SrLaMgNbO₆ (space group Cm, no. 8) by ML-r2SCAN -> electron effective mass along the c axis 1.66 m₀
GeRhVO6 (space group P-31c) by ML-r2SCAN+U -> electron effective mass along the c axis 1.85 m₀
Hf₂MgBeO₆ (space group I222, no. 23) by ML-r2SCAN -> electron effective mass along the c axis 1.85 m₀
Mg₃BeTe₂S₂ (space group C2, no. 5) by ML-r2SCAN+rVV10 -> electron effective mass along the c axis 0.41 m₀
Rb2TeO4 (space group Fddd) by ML-r2SCAN -> electron effective mass along the c axis 0.63 m₀
Cs₂U₂O₇ (caesium diuranate) (space group I4/mmm, no. 139) by ML-r2SCAN -> electron effective mass along the c axis 22.0 m₀
Sc₆In₅Bi₉S₃₀ (space group I4̄m2, no. 119) by ML-r2SCAN+rVV10 -> electron effective mass along the c axis 1.18 m₀
Ti₃SiBr₄Cl₃ (space group P3, no. 143) by ML-r2SCAN+U+rVV10 -> electron effective mass along the c axis 8.8 m₀